Neural-network predictions for real and hypothetical materials (not first-principles results)

When ScMnRuCu [#99] is calculated with ML-r2SCAN, the ρλ product along the least favorable axis is 26.0 ×10⁻¹⁶ Ω m².

We ran ML-r2SCAN+rVV10 shifted to the HSE06 gap on AgInZrS4 [#91] and found that its lowest photon energy with direct absorption coefficient α_dir ≥ 1 μm⁻¹ is 1.64 eV.

When Zr2CuPd [#51] is calculated with ML-r2SCAN, the reflectivity at 450 nm is 53.4 %.

We ran ML-r2SCAN shifted to the HSE06 gap on KYHP3O10 [#2] and found that its ideal solar cell efficiency η (thickness L = 0.5 μm, direct absorption) is 0.0 %.

We ran ML-r2SCAN on SrLaRh2Cu2 [#164] and found that its wavelength of the dip in R(λ) is 536 nm.

We ran ML-r2SCAN on Sr4W6O13 [#139] and found that its atomisation energy per atom is 6.38 eV atom⁻¹.

We ran ML-r2SCAN on Mg4IrAg2 [R-3m] and found that its mass per unit volume is 6.49 g/cm3.

When Sr2HfSnO6 [#225] is calculated with ML-r2SCAN, the reflectance in the transparent region below the gap is 0.107.

We ran ML-r2SCAN on TiTaNb3 [#12] and found that its Poisson ratio is 0.399.

When SrTeF4 [#140] is calculated with ML-r2SCAN+U, the in-plane (ab) electron effective mass is 0.89 m_e.

We ran ML-r2SCAN+rVV10 shifted to the HSE06 gap on H20PdC16N10Cl2O10 [P2/c] and found that its lowest photon energy with direct absorption coefficient α_dir ≥ 1 μm⁻¹ is 3.75 eV.

When Ca4Mg2Ge9Te24 [#82] is calculated with ML-r2SCAN, the reflectance in the transparent region below the gap is 0.253.